Machine-learning estimates for possibly hypothetical materials

Q: What does ML-DFT (r2SCAN) give for BaF8Rh2 in I422 (remark: without LO-TO splitting)?
A: The highest zone-center phonon frequency is 584 cm⁻¹.

Task: estimate the ML model of a learned potential result for amorphous As30Sb12S58.
Answer: density 3.33 g/cm³

Q: What does ML-r2SCAN+U give for F4KTi in P4/nmm?
A: The hole mass is 18.3 m_e.

Task: estimate the ML-r2SCAN+rVV10 result for amorphous Si0.78P0.22O0.575N1.023 (remark: a learned potential made the glass).
Answer: formation energy -1.55 eV/atom

Task: estimate the ML-r2SCAN+U and HSE06 result for KO8Se2V in C2/m.
Answer: static dielectric constant 8.1

Q: What does an ML model of a dielectric-dependent hybrid+SOC give for the Sr0.5Ca0.5SnO3/YScO3 heterojunction on SrTiO3(001) (remark: this method failed a lab check)?
A: The hole barrier from the first layer into the second is -0.90 eV.

Task: estimate the ML-DFT (r2SCAN) result for amorphous Fe49Zr18Si8B25 (remark: a learned potential made the glass).
Answer: density 6.68 g/cm³

Q: What does ML-r2SCAN+rVV10 give for C19H11BrAs2O3 in P-1?
A: The formation energy is -0.07 eV per atom.

Q: What does ML-hybrid DFT (HSE06) give for Cs3O4Rh2 in Cmcm?
A: The predicted band gap is 1.31 eV.

Q: What does ML-r2SCAN+rVV10 give for orthorhombic AlGaN2 (100) [wurtzite (11-20)] deposited on tetragonal CuGaS2 (110) (remark: this method failed a lab check)?
A: The work of separation is 1.30 J/m².

Task: estimate the ML-r2SCAN+rVV10 result for amorphous (Al2O3)0.439(SiO2)0.504(ZnO)0.058 (remark: a learned potential made the glass).
Answer: density 2.87 g/cm³

Q: What does ML-DFT (r2SCAN) give for C5Ta12Ti8 in P2/m?
A: The predicted band gap is 0.00 eV.

Q: What does ML-DFT (r2SCAN) give for a neutral missing barium atom in BaPbS3 in Pnma (Ba-rich)?
A: The formation energy is 6.68 eV.

Q: What does ML-r2SCAN+rVV10 give for monoclinic ZnAs2 (100) deposited on tetragonal SnO2 (100), fit 3 (remark: this method failed a lab check)?
A: The work of separation is 0.74 J/m².

Task: estimate the ML-r2SCAN+rVV10 result for CaHI in bilayer form (remark: this method failed a lab check).
Answer: work of separation 0.229 J/m²

Task: estimate the ML-r2SCAN+rVV10 result for Nb5Hf5Si6 in P63mc.
Answer: bulk modulus 175 GPa

Task: estimate the ML-DFT (r2SCAN) result for SrPd5Ge in P4/mmm.
Answer: resistivity at 300 K 9.8 μΩ cm

Task: estimate the ML-r2SCAN+rVV10 result for the (10-11) facet of Ba5Bi3 in P63/mcm.
Answer: work function 2.62 eV

Q: What does ML-DFT (r2SCAN) give for In8Sb3Te17 in P4?
A: The electronic permittivity by r2SCAN is 10.8.

Task: estimate the ML-r2SCAN+rVV10 result for amorphous Ga15Ge4Te81 (remark: a learned potential made the glass).
Answer: Young's modulus 21.2 GPa

Task: estimate the ML-r2SCAN with HSE06 band edges result for tellurium substituting for germanium in GeP4SiZn2 in I-4 (remark: further charges may be stable).
Answer: transition level above valence band (+1/0) 1.19 eV

Task: estimate the ML-r2SCAN with HSE06 band edges result for an oxygen interstitial in lanthanum oxide fluoride (LaOF) in R-3m (remark: further charges may be stable).
Answer: transition level above valence band (+1/0) 0.94 eV

Q: What does ML-DFT (r2SCAN) give for Bi2ISe4Y in P4/mmm?
A: The electronic permittivity is 10.2.

Q: What does ML-DFT (r2SCAN) give for a film of Hf3Nb on a-SiO2 (remark: a learned potential made the glass; this method failed a lab check)?
A: The effective work function is 3.73 eV.

Q: What does ML-r2SCAN+rVV10 give for the (101) facet of Nb2O8TcZn in P2?
A: The surface energy is 1.37 J/m².

Task: estimate the ML-RPBE result for the (010) surface of NpIrSe in Pbca.
Answer: adsorption energy of H by RPBE -0.19 eV

Q: What does ML-r2SCAN+rVV10 give for C24H38Br2NiO2P2 in P-1?
A: The bulk modulus is 10.8 GPa.

Task: estimate the ML-DFT (r2SCAN) result for AlRh2Ti in Fm-3m.
Answer: shear modulus 65 GPa

Task: estimate the ML-r2SCAN+rVV10 with HSE06 band edges result for a film of Ta (110) on Li2SiO3 (100).
Answer: electron barrier 2.06 eV

Q: What does ML-r2SCAN+rVV10 give for AlSb3SiZn in Cm?
A: The formation energy is -0.06 eV per atom.

Task: estimate the ML model of a dielectric-dependent hybrid+SOC result for the Ca0.5Pb0.5SnO3/KTa0.5Nb0.5O3 heterojunction on GdScO3(001) (remark: this method failed a lab check).
Answer: hole barrier from the first layer into the second 0.75 eV

Q: What does ML-HSE06+SOC give for the GaSb/ZnSe0.75Te0.25 heterojunction on GaSb(001) (remark: this method failed a lab check)?
A: The electron barrier from the first layer into the second is -0.14 eV.